These calculated values have been blurred a little, so none is exact

1. B4 zinc(II) oxide, sodium-silver pair (Na$_{Zn}$–Ag$_{Zn}$): approximate hybrid DFT (HSE06) transition level above valence band (-1/-2) 1.67 eV
2. monoclinic hafnium dioxide (#14), copper-yttrium pair (Cu$_{i}$–Y$_{Hf}$): approximate hybrid DFT (HSE06) transition level above valence band (0/-2) 5.68 eV
3. cubic Y2O3 (Ia-3), vacancy of O next to a vacancy of O: approximate hybrid DFT (HSE06) transition level above valence band (+2/+1) 4.25 eV
4. monoclinic zirconium oxide (#14), yttrium-chlorine pair (Y$_{Zr}$–Cl$_{O}$): approximate hybrid DFT (HSE06) (remark: the host may rearrange around Cl_O–Y_Zr(+2)) transition level above valence band (+4/+2) 0.47 eV
5. 3C-carborundum, vacancy-carbon pair (V$_{Si}$–C$_{Si}$): approximate hybrid DFT (HSE06) (remark: C_Si–v_Si can rearrange into a lower defect) transition level above valence band (0/-1) 1.46 eV
6. ZB gallium(III) arsenide, copper substituting for gallium: approximate hybrid DFT (HSE06) transition level above valence band (0/-1) 0.32 eV
7. ordered Hf$_{0.5}$Zr$_{0.5}$O$_{2}$ (#7), oxygen-tungsten pair (O$_{i}$–W$_{Hf}$), atomically ordered alloy: approximate hybrid DFT (HSE06) transition level above valence band (-1/-2) 3.97 eV
8. indium gallium zinc oxide (#10), tungsten-fluorine pair (W$_{In}$–F$_{O}$), atomically ordered alloy: approximate hybrid DFT (HSE06) transition level above valence band (+3/+2) 2.17 eV